Estimated by a model fitted to DFT

ML-DFT-HSE06 run on m-HfO2, Mo-on-Hf substitution neighboring an Al-on-Hf substitution (remark: shallow levels aren't counted) finished: (1-/2-) double acceptor level above the valence band = 4.75 eV